{"formula": "BeSnN2", "sg": "#115", "xc": "ML-r²SCAN", "B0 [GPa]": 170}
{"formula": "Pm-3n V3Sn(110) on P63mc GaN(0001)A", "xc": "ML-r²SCAN+rVV10", "remark": "this method failed a lab check", "work of separation W_sep [J/m2]": 5.01}